Rough figures, taken from calculations and perturbed at random.

The approximate hybrid DFT (HSE06) number for the pairing energy (neutral defects, positive = bound) of a Cl–Sr defect pair (Cl_O–Sr_Zr) in monoclinic zirconium oxide (remark: the host may rearrange around Sr_Zr(0)) is 3.78 eV.
Approximate DFT (r2SCAN) | S_As at the In0.5Al0.5As/In0.5Ga0.5As(001) interface (incorporated dose: 1.44x10^14 at/cm2) | dopant energy in bulk In0.5Al0.5As relative to bulk In0.5Ga0.5As | 0.2 eV
The approximate hybrid DFT (HSE06) result for the pairing energy (n-type limit, EF = Ec, positive = bound) of a Be–Ge defect pair (Be_C–Ge_C) in diamond (carbon) is about -1.2 eV.
With approximate hybrid DFT (HSE06), the E_seg (relative to bulk In0.5Ga0.5As) for manganese sitting on gallium or indium sites where the In0.5Ga0.5As layer meets the underlying InP(001) (incorporated dose: 1.43x10^14 at/cm2) is 0.12 eV.
Turning to Ag diffusing interstitially in hexagonal lanthanum(III) oxide (P-3m1, No. 164, 1+ charge state), the approximate hybrid DFT (HSE06) Em in the (0 0 1) plane amounts to about 0.8 eV.
The pairing energy (neutral defects, positive = bound) that approximate hybrid DFT (HSE06) assigns to a F–Si defect pair (F_O–Si_Zn) in B4 zinc monoxide is -1.64 eV.
The entry for Sc in place of Ga or In at the interface of In0.5Ga0.5As on InP(001) (1.43×10¹⁴ per cm²) records the approximate DFT (r2SCAN) E_seg (relative to bulk InP) as -0.04 eV.
Applied to an Al–As defect pair (Al_Ge–As_Ge) in diamond-cubic germanium, approximate DFT (r2SCAN) gives the E(d = 5.68 Å) − E(nearest pair) for q = 0 (lowest found) as 0.53 eV.
Note that the approximate r²SCAN+rVV10 with HSE06 band edges Ev(bottom layer) - Ev(top layer) for the PtSTe/MoTeS vdW heterojunction (remark: this method failed a lab check: barrier for holes) is about -0.86 eV.
Note on an In–Fe defect pair (In_Si–Fe_i) in diamond cubic elemental silicon (Fd-3m, No. 227): pairing energy (neutral defects, positive = bound) with approximate hybrid DFT (HSE06) is 1.05 eV.
Turning to Ca on Zr's site next to a vacancy of O in monoclinic ZrO2 (P21/c), the approximate DFT (r2SCAN) E(d = 4.31 Å) − E(nearest pair) for q = 0 (lowest found) amounts to about 0.87 eV.
Estimated [0 0 1] migration barrier for Ta diffusing interstitially in rutile germanium oxide (P42/mnm, No. 136, 3+ charge state) (approximate hybrid DFT (HSE06)): about 2.70 eV.
The approximate hybrid DFT (HSE06) number for the partition energy ΔE_part (Si0.5Ge0.5 − Si) of an interstitial Cl atom at the Si0.5Ge0.5-on-Si(001) interface (incorporated dose: 1.69x10^14 at/cm2) (remark: the alloy is an ordered stand-in) is about 0.1 eV.
